Machine-learning estimates, not calculations

crystal, method, ideal work of separation [J/m^2]
Rh (111) with a Nb3Te (111) overlayer, ML-r2SCAN+rVV10, 4.82
rhombohedral MoS2 (0001) with a KMgH3 (110) overlayer, ML-r2SCAN+rVV10, 0.26